MgCoZn [Imma, no. 74] | ML-r2SCAN meta-GGA | states at the Fermi level 0.32 per eV per atom
ThFe3Al2 [P6/mmm, no. 191] | ML-r2SCAN meta-GGA | states at the Fermi level 0.60 per eV per atom
YHf2Fe3 [P4/mmm, no. 123] | ML-r2SCAN meta-GGA | states at the Fermi level 0.8 per eV per atom
CoRuPd [R-3m, no. 166] | ML-r2SCAN meta-GGA | states at the Fermi level 1.0 per eV per atom
Sr5Ag6 [Cmmm, no. 65] | ML-r2SCAN meta-GGA | states at the Fermi level 0.50 per eV per atom
Mg4AuAl12 [Im-3m, no. 229] | ML-r2SCAN meta-GGA | states at the Fermi level 0.35 per eV per atom
YZrMoRh [P-3m1] | ML-r2SCAN meta-GGA | states at the Fermi level 0.7 per eV per atom
Mg3Zn3In3Ag6Ir [R3, no. 146] | ML-r2SCAN meta-GGA | states at the Fermi level 0.30 per eV per atom
Sr3In2Ga4 [Cm, no. 8] | ML-r2SCAN meta-GGA | states at the Fermi level 0.28 per eV per atom
Sc2Pt4GaSb3 [P-4m2, no. 115] | ML-r2SCAN meta-GGA | states at the Fermi level 0.40 per eV per atom
Sc4FeC2Bi [P-6m2, no. 187] | ML-r2SCAN meta-GGA | states at the Fermi level 0.35 per eV per atom
Ca2Ni6P5 [Pmmn, no. 59] | ML-r2SCAN meta-GGA | states at the Fermi level 0.55 per eV per atom